Surrogate-model predictions

## monoclinic HfO2 (P21/c), Hf-site Al neighboring a K interstitial defect
ML-HSE results
Eb (Fermi level at the host's own trapped hole's level, > 0 is attractive): 0.47 eV

## wurtzite AlN (P63mc), Al-site La neighboring Al-site Si
ML-HSE results
Eb (La_{Al}^{0} + Si_{Al}^{1+} ⇌ (La_{Al}-Si_{Al})^{1+}, > 0 is attractive): 0.22 eV

## wurtzite GaN (P63mc), Hf on Ga's site next to Sn on Ga's site
ML-HSE results
Eb (Hf_{Ga}^{1+} + Sn_{Ga}^{1+} + 2 e⁻ ⇌ (Hf_{Ga}-Sn_{Ga})^{0}, > 0 is attractive): -0.31 eV

## fluorite-type CaF2, interstitial Pt (Pt_{i}) diffusion, net charge 0
surrogate HSE results
migration barrier: 1.07 eV

## 4H-SiC, C-site P neighboring a missing Si atom
ML-predicted HSE results
remark: shallow levels aren't counted
(1−/0) acceptor level above the valence band: 1.74 eV

## tetragonal ZrO2, interstitial Ag (Ag_{i}) diffusion, singly positive
ML-predicted r²SCAN results
migration barrier: 1.66 eV

## β-Si3N4 (P63/m), Si-site Ti neighboring Si-site Zn
surrogate HSE results
Eb (Ti_{Si}^{0} + Zn_{Si}^{0} ⇌ (Ti_{Si}-Zn_{Si})^{0}, > 0 is attractive): 0.35 eV

## theta-Al2O3, Al-site Be neighboring Al-site Sc
estimated HSE results
remark: shallow levels aren't counted
(1−/0) acceptor level above the valence band: 1.11 eV

## diamond cubic Si (Fd-3m), Sb on Si's site next to interstitial Mn
surrogate HSE results
Eb (Sb_{Si}^{1+} + Mn_{i}^{0} ⇌ (Sb_{Si}-Mn_{i})^{1+}, > 0 is attractive): 0.07 eV

## hexagonal GeO2, Ge-site Hf neighboring Ge-site In
surrogate HSE results
Eb (Hf_{Ge}^{0} + In_{Ge}^{1-} ⇌ (Hf_{Ge}-In_{Ge})^{1-}, > 0 is attractive): -0.05 eV

## InGaZnO4 (P2/m), Zn-site P neighboring the O self-interstitial, an ordered alloy
ML-HSE results
Eb (P_{Zn}^{1+} + O_{i}^{0} ⇌ (P_{Zn}-O_{i})^{1+}, > 0 is attractive): 2.34 eV

## anatase (TiO2), Ti-site Hf neighboring Ti-site Y
ML-HSE results
Eb (neutral pair from neutral constituents, > 0 is attractive): -0.06 eV